Task: estimate the ML-r²SCAN+rVV10 result for non-crystalline (HfO₂)₀.₈₀₂(Nb₂O₅)₀.₁₉₈ (remark: a learned potential made the glass).
Answer: formation energy -3.42 eV/atom

Q: What does ML-r²SCAN+rVV10 give for CuCoTe₂ (P3m1, no. 156)?
A: The energy of formation is -0.01 eV/atom.

Q: What does ML-DFT-r2SCAN give for Mg₃Bi₂ (R3̄, no. 148)?
A: The mean electron mass is 0.116 m_e.

Task: estimate the ML-DFT-HSE06 result for Mg on Sc's site in RbScS2 (R-3m) (remark: further charges may be stable).
Answer: transition level above valence band (0/-1) 0.28 eV

Q: What does ML-r²SCAN+rVV10 with HSE06 band edges give for Ni (111) deposited on Ta₃N₅ (110)?
A: The electron barrier is 0.51 eV.

Q: What does ML-r²SCAN+rVV10 give for Hf₅Te₅H₆Br₄ (C2, no. 5)?
A: The hole mass is 0.84 m_e.

Q: What does ML-DFT-r2SCAN give for Ni₁₄IrCu (Amm2, no. 38)?
A: The shear modulus is 91 GPa.

Task: estimate the ML-r²SCAN+rVV10 with HSE06 band edges result for YAlO₃ (001) covered by Ni₃N (101̄1) (remark: this method failed a lab check).
Answer: electron barrier 3.80 eV

Task: estimate the ML-r²SCAN with HSE06 band edges result for substitutional cobalt on the zirconium site in Ba₃Zr₂O₇ (I4/mmm, no. 139) (remark: further charges may be stable).
Answer: transition level above valence band (0/-1) 1.71 eV

Q: What does ML-r²SCAN+rVV10 give for Rb₂UO₂Cl₄ (P2₁/c, no. 14) (remark: without LO-TO splitting)?
A: The top optical phonon is 975 cm-1.

Task: estimate the ML-PBEsol+U result for Ni12SnGe3O16 (Pmn21).
Answer: static permittivity 14.1

Q: What does ML-r²SCAN+U+rVV10 give for ZnMoO₄ (001) (P2/c, no. 13)?
A: The surface energy is 0.87 J/m2.

Q: What does ML-RPBE give for SbAsO₄ (100) (P4₂/mnm, no. 136)?
A: The adsorption energy of O by RPBE is 2.97 eV.

Task: estimate the ML-DFT-r2SCAN result for LaAg4Al2 (I4/mmm).
Answer: bulk modulus 91 GPa

Task: estimate the ML model of a calculation of effective masses (r²SCAN on HSE06's structure, without spin-orbit coupling) result for MgW2O7 (P21/c).
Answer: mean hole mass 8.7 mₑ

Q: What does ML-r²SCAN+rVV10 give for BL CaHI (remark: this method failed a lab check)?
A: The work of separation is 0.229 J/m².